Na2Mg2Si2O7 (space group Amm2), (010) slab, from the bulk band edges
functional: ML-HSE06 hybrid DFT
electron affinity: 0.54 eV

BaCaF4 (space group R-3m), (0001) slab, from the bulk band edges
functional: ML-HSE06 hybrid DFT
electron affinity: 0.10 eV

MgCaO2 (space group I4_1/amd), (100) slab, from the bulk band edges
functional: ML-r2SCAN+U
electron affinity: -0.22 eV

CuAl2SiBS7 (space group P3_1), (2-1-11) slab, from the bulk band edges
functional: ML-HSE06 hybrid DFT
electron affinity: 3.41 eV

PdS (space group P42/m), (121) surface, from the bulk band edges
functional: ML-r2SCAN meta-GGA
electron affinity: 5.67 eV

Ga6MoO12 (space group R-3), (10-11) slab, from the bulk band edges
functional: ML-r2SCAN meta-GGA
electron affinity: 5.16 eV

Li7Be8AgP8 (space group Pnma), (031) surface, from the bulk band edges
functional: ML-HSE06 hybrid DFT
electron affinity: 2.73 eV

SrMo2O4 (space group Pnma), (101) slab, from the bulk band edges
functional: ML-HSE06 hybrid DFT
electron affinity: 1.14 eV

RaRuO3 (space group R-3m), (10-14) slab, from the bulk band edges
functional: ML-HSE06 hybrid DFT
electron affinity: 3.03 eV

La2HfO5 (space group Cmcm), (131) surface, from the bulk band edges
functional: ML-HSE06 hybrid DFT
electron affinity: 0.98 eV

Ag2InAlSe4 (space group I-4), (101) surface, from the bulk band edges
functional: ML-r2SCAN meta-GGA
electron affinity: 4.78 eV

LiUO2(CO3)Cl (space group P2_1/c), (102) slab, from the bulk band edges
functional: ML-HSE06 hybrid DFT
electron affinity: 4.95 eV

Cu4B3AlTe8 (space group P1), (10-1) slab, from the bulk band edges
functional: ML-HSE06 hybrid DFT
electron affinity: 3.33 eV

Ag2MgGeSe4 (space group I-42m), (102) slab, from the bulk band edges
functional: ML-r2SCAN+rVV10
electron affinity: 5.14 eV

In4Sn3O12 (space group P1), (01-1) slab, from the bulk band edges
functional: ML-HSE06 hybrid DFT
electron affinity: 5.19 eV

Sn9H7BrCuN3O2 (space group P-1), (111) slab, from the bulk band edges
functional: ML-r2SCAN+rVV10
electron affinity: 3.21 eV

Ba8SrNd3Cu3S15 (space group P-1), (001) slab, from the bulk band edges
functional: ML-HSE06 hybrid DFT
remark: 4f levels left out
electron affinity: 2.28 eV

YGaF6 (space group R-3), (21-34) slab, from the bulk band edges
functional: ML-r2SCAN meta-GGA
electron affinity: 3.17 eV

Ga2As2HBr (space group R3m), (11-20) slab, from the bulk band edges
functional: ML-r2SCAN+rVV10
electron affinity: 4.14 eV

Fe2S3 (space group P6_1), (10-10) slab, from the bulk band edges
functional: ML-HSE06 hybrid DFT
electron affinity: 4.90 eV

Y3GaO6 (space group Cmc2_1), (110) slab, from the bulk band edges
functional: ML-HSE06 hybrid DFT
electron affinity: 0.80 eV

Y5Si3O13 (space group P6_3/m), (0001) slab, from the bulk band edges
functional: ML-HSE06 hybrid DFT
electron affinity: 2.25 eV

NaPN2 (space group I-42d), (101) slab, from the bulk band edges
functional: ML-HSE06 hybrid DFT
electron affinity: -0.49 eV

GaAl2P3 (space group Cc), (010) surface, from the bulk band edges
functional: ML-r2SCAN meta-GGA
electron affinity: 3.88 eV

Ca3Hg8Bi6P2Se19 (space group P2221), (510) surface, from the bulk band edges
functional: ML-HSE06 hybrid DFT
electron affinity: 4.12 eV

Ru2SeS3 (space group P21), (001) surface, from the bulk band edges
functional: ML-r2SCAN meta-GGA
electron affinity: 4.64 eV

SrAu2SiO4 (space group I222), (010) slab, from the bulk band edges
functional: ML-r2SCAN+rVV10
electron affinity: 4.02 eV

Ba2La2NiW2O12 (space group R-3), (0001) surface, from the bulk band edges
functional: ML-HSE06 hybrid DFT
electron affinity: 0.89 eV

Y2ZrS5 (space group Pnma), (100) slab, from the bulk band edges
functional: ML-HSE06 hybrid DFT
electron affinity: 3.72 eV

Pa3O6(TaO4) (space group P-4m2), (201) surface, from the bulk band edges
functional: ML-r2SCAN+rVV10
electron affinity: 4.13 eV

Ba2NiSnTe4 (space group P2/m), (10-1) slab, from the bulk band edges
functional: ML-HSE06 hybrid DFT
electron affinity: 3.13 eV

Cu3NbSe4 (space group P-43m), (110) slab, from the bulk band edges
functional: ML-HSE06 hybrid DFT
electron affinity: 2.98 eV